Machine-learning estimates, not calculations

| Crystal | Space group | Case | Method | Remark | Result |
|---|---|---|---|---|---|
| sinoite (Si2N2O) | - | nearest-neighbor pair of a Fe_i interstitial and substitutional Cl on the O sublattice | ML-predicted HSE06 | shallow levels aren't counted | ε(+2/+1) above the valence band maximum 2.11 eV |
| cuprite Cu2O | - | Ge on Cu's site next to Nb on Cu's site | surrogate HSE06 | - | binding energy when E_F lies at the valence band's top -0.91 eV |
| rock-salt MgO | - | nearest-neighbour pair of Sc at a site normally held by Mg and interstitial N | ML-predicted HSE06 | shallow levels aren't counted | location of ε(0/-1) above the valence band edge 6.52 eV |
| bulk 2H-MoS2 | - | Mo_i interstitial paired with a Na_i interstitial | ML-HSE06 | - | neutral binding energy 0.18 eV |
| orthorhombic hafnia | Pca2$_1$, No. 29 | Ti dopant on a Hf site next to a vanadium interstitial defect | surrogate DFT-HSE06 | shallow levels aren't counted | (0/-) acceptor level above the valence band 4.37 eV |
| zinc-blende GaAs | - | O on As's site next to Ti on Ga's site | estimated HSE06 | shallow levels aren't counted | thermodynamic charge transition level (+1/0) from the valence band 0.63 eV |
| α-quartz SiO2 | - | complex of F in place of one O atom and substitutional Fe on the Si sublattice | surrogate HSE06 | - | association energy for F_O(+1) + Fe_Si(-1) → F_O–Fe_Si(0) 2.25 eV |
| InGaZnO4 | P2/m | single O vacancy adjacent to a single Na atom replacing In, an ordered alloy | ML-estimated HSE06 | - | complex binding energy, Na_In(-2) + v_O(+2) → Na_In–v_O(0) 1.68 eV |
| wurtzite GaN | - | La atom occupying a Ga site next to Mo in place of one Ga atom | ML-HSE06 | shallow levels aren't counted | E(+1/0) − E_VBM 2.52 eV |
| zinc-blende InP | - | nearest-neighbor pair of a Si atom occupying an In site and C in place of one In atom | estimated HSE06 | - | stabilization energy of the pair in C_In(+1) + Si_In(+1) → C_In–Si_In(+2) -0.07 eV |
| α-Al2O3 | R-3c | nearest-neighbour pair of one Sc atom in place of a host Al atom and Cu on the Al sublattice | surrogate HSE06 | shallow levels aren't counted | E(+2/+1) − E_VBM 0.14 eV |
| fluorite CaF2 | - | S on F's site next to interstitial F | estimated HSE06 | shallow levels aren't counted | thermodynamic +4/+3 level above the valence band 0.51 eV |